Machine-learning estimates, not calculations

film of I4<sub>1</sub>/amd GdVO<sub>4</sub>(100) on R-3m KLaO<sub>2</sub>(0001) by ML-r²SCAN+rVV10 => work per unit area to separate the interface into two free surfaces 0.58 J/m²
film of P6<sub>3</sub>/mmc Ti<sub>2</sub>GaC(0001) on P4/nmm InBi(001) by ML-r²SCAN+rVV10 => work per unit area to separate the interface into two free surfaces 2.59 J/m²